# Learned estimates of DFT results for known or invented materials (not simulated directly)

ML-r2SCAN+U gives Rb3CrF7 in P4/mbm (remark: without LO-TO splitting) a top optical phonon of 633 cm⁻¹. ML-DFT (r2SCAN) gives glassy zirconium hafnium phosphorus oxynitride (Hf/(Zr+Hf+P) = 0.2, P/(Zr+Hf+P) = 0.12, N/(N+O) = 0.22) (remark: a learned potential made the glass) a static dielectric constant of 22.5. ML-DFT (r2SCAN) gives Cr2HfO8 in Cmcm (300 K) an isotopically pure lattice thermal conductivity of 1.85 W/(m K). an ML model of an optimally tuned hybrid with spin-orbit coupling gives ordered CdTe0.25S0.75 in I-42m an estimated band gap of 2.03 eV. ML-DFT (r2SCAN) gives a dilute Ge solute in Mn in I-43m a heat of solution from its element of -0.69 eV. ML-r2SCAN+rVV10 with HSE06 band edges predicts that I4/mmm In(101) on Cmce BaB2Se6(001) (remark: this method failed a lab check) has an electron barrier of 0.89 eV. ML-DFT (r2SCAN) predicts that Li2ZnGe in P63/mmc has an energy of formation of -0.35 eV per atom. ML-DFT (r2SCAN) predicts that MnW on amorphous ZrO2 (remark: a learned potential made the glass; this method failed a lab check) has an effective work function of 4.11 eV. ML-DFT (r2SCAN) predicts that Sr2Zn17 in P63/mmc (remark: without LO-TO splitting) has a top optical phonon of 226 cm⁻¹. ML-DFT (r2SCAN) predicts that crystalline Nb3VC4/a-HfSiO4, interfacial oxygen 2 nm⁻² (remark: a learned potential made the glass) has a unrelaxed work of separation of 1.73 J/m². ML-r2SCAN+rVV10 with HSE06 band edges predicts that Pnnm CaBr2(100) on F-43m GaAs(111)B, fit 2 has a valence offset (film less substrate) of -2.57 eV. ML-r2SCAN+rVV10 with HSE06 band edges predicts that F_S in KNdS2 in R-3m (remark: further charges may be stable; 4f levels left out) has a transition level above valence band (+1/0) of 3.06 eV. ML-DFT (r2SCAN) gives TmPtCuSi2 in I-4m2 a bulk modulus of 151 GPa. ML-r2SCAN+rVV10 predicts that glassy Te0.63W0.37O2.37 (remark: a learned potential made the glass) has a Young's modulus of 46.3 GPa. ML-r2SCAN+rVV10 predicts that PrS2Se in Cmcm has a plasma frequency of 6.45 eV. ML-hybrid DFT (HSE06) predicts that C12H16MnS8 in P1 has an estimated band gap of 1.07 eV.